Machine-learning estimates for possibly hypothetical materials (not first-principles results):

TlTa4V2C2S8 [P-3m1] / ML-r²SCAN / reflectance (650 nm): 31.7 %
Ta2Nb6SiNi12 [R-3m] / ML-r²SCAN / interband ε2 (5 eV): 9.8
CNb2O6 [R3] / ML-r²SCAN / elastic constant (C12): 38 GPa
ordered CsSi0.875Ge0.125 [I41/acd] / ML-r²SCAN / predicted least direct gap slope with log volume: -0.37 eV